Estimates for ideal, clean interfaces

According to ML-estimated r²SCAN+rVV10, Pnma titanium monoboride (001)/Fm-3m actinium dihydride (110) has a work of separation (WoS) of 1.72 J m-2.
According to ML-estimated r²SCAN+rVV10, Fm-3m lanthanum monoselenide (100)/F-43m aluminum arsenide (100) (remark: this method failed a lab check: work of separation) has a work of separation (WoS) of 1.17 J m-2.
According to ML-estimated r²SCAN+rVV10, I-42d CuBS2(110)/Fm-3m calcium selenide (100) has a work of separation (WoS) of 0.33 J m-2.
According to ML-estimated r²SCAN+rVV10, the SnO2-ended barium stannate (001)–copper(111) interface (remark: this method failed a lab check: a work of adhesion's change between two substrates) has an interfacial cleavage energy of 1.54 J m-2.
According to ML-estimated r²SCAN+rVV10, Fm-3m Co2MnAl(111) on Fm-3m Cu(110) has a work of separation (WoS) of 3.8 J m-2.
According to ML-estimated r²SCAN+rVV10, I41/amd dimolybdenum nitride (001)/Cmcm BaPd(010) has a work of separation (WoS) of 1.21 J m-2.
At the ML-estimated r²SCAN+rVV10 level, Pm-3m TbZn(110) on Fd-3m ScNi2(100) shows a work of separation (WoS) of 2.91 J m-2.
According to ML-estimated r²SCAN+rVV10, Fm-3m Co2FeAl(100)/Fm-3m sodium chloride (100) (remark: this method failed a lab check: work of separation) has a work of separation (WoS) of 0.53 J m-2.
At the ML-estimated r²SCAN+rVV10 level, I4/mcm dinickel boride (110)/P4/nmm neodymium oxybromide (001) (remark: this method failed a lab check: work of separation) shows a work of separation (WoS) of 0.52 J m-2.
According to ML-estimated r²SCAN+rVV10, I4/mmm TiGa3(001)/I-4 CZTS(001) (remark: this method failed a lab check: work of separation) has a work of separation (WoS) of 2.07 J m-2.
According to ML-estimated r²SCAN+rVV10, the O-ended PdCoO2(0001)–scandium(0001) interface (remark: this method has passed no lab check, and failed one on pairs that react) has an interfacial cleavage energy of 6.62 J m-2.
At the ML-estimated r²SCAN+rVV10 level, Pm-3m NbIr3(110) on Fd-3m LuIr2(100) shows a work of separation (WoS) of 4.69 J m-2.